Neural-network predictions for known or invented materials:

Calculations on C1 Cr1 Ge1 Mn2 (#63) with ML-DFT-r2SCAN yield a N(E<sub>F</sub>) of 0.404 per eV per atom. Calculations on Bi5 Ga3 Zn2 (#98) with ML-DFT-r2SCAN yield a N(E<sub>F</sub>) of 0.289 per eV per atom. Calculations on Au4 Cr2 Pd6 Ru1 Sr2 (#13) with ML-DFT-r2SCAN yield a N(E<sub>F</sub>) of 0.571 per eV per atom. Calculations on Au1 Ni3 (#166) with ML-DFT-r2SCAN yield a N(E<sub>F</sub>) of 0.95 per eV per atom. With ML-DFT-r2SCAN, we obtain for Pt3 Si2 Yb1 (#66) a N(E<sub>F</sub>) of 0.81 per eV per atom. Calculations on B2 Ga1 Ta5 (#140) with ML-DFT-r2SCAN yield a N(E<sub>F</sub>) of 0.394 per eV per atom. Calculations on Fe9 V2 Zn1 (#123) with ML-DFT-r2SCAN yield a N(E<sub>F</sub>) of 0.488 per eV per atom. With ML-DFT-r2SCAN, we obtain for Mg2 Rh1 Te1 (#63) a N(E<sub>F</sub>) of 0.293 per eV per atom. Calculations on Eu1 F3 K1 (#167) with ML-DFT-r2SCAN yield a N(E<sub>F</sub>) of 0.168 per eV per atom. Calculations on Fe1 Y1 Zr1 (#59) with ML-DFT-r2SCAN yield a N(E<sub>F</sub>) of 0.83 per eV per atom. With ML-DFT-r2SCAN, we obtain for Li1 Nb2 P6 Ta2 (#65) a N(E<sub>F</sub>) of 0.350 per eV per atom. Calculations on Au2 Y3 (#127) with ML-DFT-r2SCAN yield a N(E<sub>F</sub>) of 1.02 per eV per atom.